Properties predicted by machine learning (not simulated directly):

We ran ML-r²SCAN on amorphous Fe62Bi26Si12 (remark: a learned potential made the glass) and found that its density is 8.52 g/cm³.
We ran ML-r2SCAN+rVV10 on melt-quenched amorphous Zr0.8Si0.2O1.66N0.226 (remark: a learned potential made the glass) and found that its density is 4.95 g/cm³.
When melt-quenched amorphous As49Sb21Se30 is calculated with ML-r2SCAN+rVV10 (remark: a learned potential made the glass), the density is 5.05 g/cm³.
We ran ML-r2SCAN+rVV10 on melt-quenched amorphous (Al2O3)0.383(Lu2O3)0.283(GeO2)0.333 (remark: a learned potential made the glass) and found that its density is 5.75 g/cm³.
When melt-quenched amorphous (Ta2O5)0.622(SiO2)0.319(Al2O3)0.059 is calculated with ML-r2SCAN+rVV10 (remark: a learned potential made the glass), the density is 6.26 g/cm³.
When melt-quenched amorphous (B2O3)0.512(SiO2)0.4(Al2O3)0.088 is calculated with ML-r2SCAN+rVV10 (remark: a learned potential made the glass), the density is 2.05 g/cm³.
When amorphous Te65Hf27Y8 oxynitride with 35% N is calculated with ML-r2SCAN+rVV10 (remark: a learned potential made the glass), the density is 6.44 g/cm³.
When amorphous In50B50 oxide is calculated with ML-r2SCAN+rVV10 (remark: a learned potential made the glass), the density is 4.93 g/cm³.